tetragonal Mn₄Mo₄Ge₇ (space group I4/mmm); ML-HSE06 hybrid DFT; predicted band gap 0.0 eV
rhombohedral In₇ZnZr₃Mg₆Hf₃ (space group R3m); ML-r2SCAN meta-GGA; phonon-limited resistivity at 300 K 30 μΩ cm
orthorhombic CdSiAsP(012) slab (space group I2₁2₁2₁); ML-r2SCAN+rVV10; surface energy 0.9 J/m²
SiPt gate on amorphous ZrO₂; ML-r2SCAN meta-GGA (remark: a learned potential made the glass; this method failed a lab check); effective work function 4.2 eV
orthorhombic Cd₃TeSe₂ (space group Cmc2₁); ML-r2SCAN and r2SCAN+rVV10; electronic permittivity 6.8
monoclinic Ca₅Si₂N₆ (space group C2/m), Ti on the N site (Ti_N), at the defect's most favorable μ limit; ML-r2SCAN with HSE06 band edges (remark: further charges may be stable); formation energy with Fermi level in mid gap 3.1 eV
cubic CdSe₂ (space group Pa-3), neutral missing Se atom (v_Se), Se-rich; ML-r2SCAN meta-GGA; formation energy 0.8 eV
monoclinic LiAgSO₄ (space group C2); ML-r2SCAN meta-GGA; electron effective mass 0.6 electron masses
amorphous Sn–Te–S (9 at.% Sn, 85 at.% Te and 6 at.% S); ML-r2SCAN+rVV10 (remark: a learned potential made the glass); formation energy 0.1 eV/atom
monoclinic Ti₈ZrSi₄ (space group P2/m); ML-r2SCAN+D4; predicted band gap 0.0 eV
amorphous Si55Y18Ca18P9 oxide; ML-r2SCAN+rVV10 (remark: a learned potential made the glass); density 3.1 g/cm³
RhNiCuSn (space group F-43m), (110) surface; an ML model of the study of adsorption in HSE06 (starting from r2SCAN+rVV10's structures); adsorption energy of HCOO by HSE06 -1.2 eV